Predictions of a model fitted to DFT for possibly hypothetical materials

Au$_{2}$CaF$_{8}$ [Pnnm] / ML-r²SCAN shifted to the HSE06 gap / onset of direct absorption at 1 per μm: 4.91 eV